Approximate values: calculated results with some random noise added.

Approximate PBE0 predicts the acceptor ionization energy (0/-) for Y on Ca's site next to a vacancy of Ca in CaF2 (Fm-3m) to be about 1.8 eV.
The approximate r2SCAN number for the (+/3-) level relative to the valence band maximum of the Nb-vacancy pair (Nb<sub>Ti</sub>–V<sub>Ti</sub>) in anatase titanium dioxide (remark: the host may rearrange around Nb_Ti–v_Ti(+1)) is 1.0 eV.
The (2-/4-) level relative to the valence band maximum that approximate r2SCAN assigns to P on Si's site next to P on Si's site in ZrSiO4 (I41/amd) (remark: some electrons of P_Si–P_Si(-4) may be the host's own; P_Si–P_Si(-4) may not be converged) is 5.38 eV.
If you need the (2-/3-) level relative to the valence band maximum for N vacancy in Si2N2O (Cmc21) (remark: v_N can rearrange into a lower defect; at or just beyond a band edge in HSE06), approximate HSE06 gives about 6.55 eV.
Approximate HSE06 (+/-) level relative to the valence band maximum for Ge replacing Al (Ge<sub>Al</sub>) in aluminum nitride (AlN): about 4.42 eV.
In the case of N on O's site next to S on O's site in wurtzite ZnO (P63mc) (remark: N_O–S_O can rearrange into a lower defect), the acceptor ionization energy (0/-) from approximate HSE06 is about 1.61 eV.
The (2+/+) level relative to the valence band maximum obtained with approximate r2SCAN for the P-P pair (P<sub>Te</sub>–P<sub>Te</sub>) in cadmium telluride (CdTe) (remark: a lower state of P_Te–P_Te(+1) may be missing) is -0.2 eV.
Method: approximate HSE06; property: (2+/+) level relative to the valence band maximum; structure: Ca on Al's site next to Zr on Al's site in wurtzite AlN (P63mc); value: 0.1 eV.
Note on the Sr-Ta pair (Sr<sub>Hf</sub>–Ta<sub>Hf</sub>) in baddeleyite-type hafnium oxide (remark: the host may rearrange around Sr_Hf–Ta_Hf(+2); the host may rearrange around Sr_Hf–Ta_Hf(+1)): (2+/+) level relative to the valence band maximum with approximate r2SCAN is about 0.1 eV.
For the Mg-Ta pair (Mg<sub>Hf</sub>–Ta<sub>Hf</sub>) in monoclinic hafnium oxide, we find the approximate HSE06 (-/2-) level relative to the valence band maximum to be 4.64 eV.
Approximate r2SCAN (3+/2+) level relative to the valence band maximum for the Y-N pair (Y<sub>Al</sub>–N<sub>i</sub>) in aluminum nitride (AlN): -0.52 eV.
With the approximate r2SCAN functional, the (2+/+) level relative to the valence band maximum for the As-S pair (As<sub>Si</sub>–S<sub>C</sub>) in 4H-silicon carbide (P6<sub>3</sub>mc) works out to about 1.0 eV.
Note that the approximate r2SCAN acceptor ionization energy (0/-) for the Zn-vacancy pair (Zn<sub>Al</sub>–V<sub>O</sub>) in alpha-alumina (R-3c) is 3.06 eV.
In this work, the (0/2-) level relative to the valence band maximum for the Be-vacancy pair (Be<sub>Ga</sub>–V<sub>Ga</sub>) in β-gallium oxide (remark: Be_Ga–v_Ga(0) can rearrange into a lower defect; Be_Ga–v_Ga can rearrange into a lower defect) at the approximate PBE0 level is about 1.7 eV.
In this work, the (-/2-) level relative to the valence band maximum for an In-site vacancy (V<sub>In</sub>) in indium phosphide (InP) (remark: v_In can rearrange into a lower defect) at the approximate r2SCAN level is 0.18 eV.
As for the La-Ta pair (La<sub>Hf</sub>–Ta<sub>Hf</sub>) in ferroelectric orthorhombic hafnium oxide, the (+/0) level relative to the valence band maximum with approximate HSE06 comes out at about 0.7 eV.
For P on Si's site next to P on Si's site in β-Si3N4 (P63/m), the (0/2-) level relative to the valence band maximum expected from approximate HSE06 is 4.6 eV.
